Surrogate-model predictions for possibly hypothetical materials (not calculations)

We ran ML-r²SCAN, quasi-harmonic to first order on GaSnRh2 (R-3c) and found that its average linear CTE at 300 K (r2SCAN) is 12.3 ppm/K.
When AgGaS2 (I-42d) is calculated with ML-r²SCAN+rVV10, quasi-harmonic to first order, the average linear CTE at 300 K (r2SCAN) is 6.4 ppm/K.
We ran ML-r²SCAN, quasi-harmonic to first order on GaSbO4 (I-4m2) and found that its average linear CTE at 300 K (r2SCAN) is 3.7 ppm/K.
We ran ML-r²SCAN+rVV10 on GeSiTe3 (R3) and found that its average linear thermal expansion coefficient at 300 K is 14.8 ppm/K.
We ran ML-r²SCAN, quasi-harmonic to first order on BCu2Nb2 (R-3) and found that its average linear CTE at 300 K (r2SCAN) is 8.0 ppm/K.
When C4Fe3Mg (Pm-3m) is calculated with ML-r²SCAN, quasi-harmonic to first order, the average linear CTE at 300 K (r2SCAN) is 8.6 ppm/K.
When Ge3Mg4O12Sn (R3c) is calculated with ML-r2SCAN meta-GGA, the average linear thermal expansion coefficient at 300 K is 6.7 ppm/K.
When La2CoSi2 (C2/m) is calculated with ML-r²SCAN, quasi-harmonic to first order, the average linear CTE at 300 K (r2SCAN) is 10.9 ppm/K.
When GeSiV (P1) is calculated with ML-r²SCAN, quasi-harmonic to first order, the average linear CTE at 300 K (r2SCAN) is 10.1 ppm/K.
We ran ML-r²SCAN, quasi-harmonic to first order on BeSe (C2/m) and found that its average linear CTE at 300 K (r2SCAN) is 9.1 ppm/K.
We ran ML-r²SCAN, quasi-harmonic to first order on SrOs2P2 (I4/mmm) and found that its average linear CTE at 300 K (r2SCAN) is 8.4 ppm/K.
When Mg7S14NO51 (P21) is calculated with ML-r2SCAN meta-GGA, the average linear thermal expansion coefficient at 300 K is 15.3 ppm/K.
When CuGdO2 (C2/m) is calculated with ML-r2SCAN meta-GGA, the average linear thermal expansion coefficient at 300 K is 3.9 ppm/K.
When B2HfTlZr (P-3m1) is calculated with ML-r2SCAN meta-GGA, the average linear thermal expansion coefficient at 300 K is 7.9 ppm/K.
When Th3BiPdPt (P-6m2) is calculated with ML-r²SCAN, quasi-harmonic to first order, the average linear CTE at 300 K (r2SCAN) is 10.0 ppm/K.
We ran ML-r²SCAN+rVV10 on AsCuIn2Mg2 (P1) and found that its average linear thermal expansion coefficient at 300 K is 16.2 ppm/K.